Machine-learning estimates, not calculations

[ML-estimated r2SCAN+rVV10] ZrMo2 (111)/CuGaS2 (103) interface (remark: this method failed a lab check: work of separation): ideal work of separation = 3.38 J/m2